Estimated by a model fitted to DFT

Compound & Symmetry & Case & Theory & Result \\
\hline
ZnS & - & interstitial Sb atoms carrying total charge +1, zinc-blende & ML-HSE06 & migration barrier 0.72 eV \\
bulk 2H-WSe2 & - & C at an interstitial site and the N-on-Se substitution side by side & ML-estimated HSE06 & binding energy of the neutral pair 2.51 eV \\
BN & F-43m & N monovacancy directly beside the La_B substitutional defect & ML-predicted HSE06 & binding energy (positive if they attract) (La_B(0) + v_N(+1) → La_B–v_N(+1)) 3.25 eV \\
orthorhombic Si2N2O & - & nearest-neighbor pair of an O interstitial and an As atom occupying an O site & ML-predicted HSE06 & binding energy (positive if they attract) (between neutral defects) 1.99 eV \\